| Formula | Functional | Remark | Estimated electronic band gap taking tail states into account [eV] |
|---|---|---|---|
| Al2O3/La2O3-doped SiO2 glass (14 mol% Al2O3 and 2.9 mol% La2O3) | ML-hybrid DFT (HSE06) | a learned potential made the glass | 5.79 |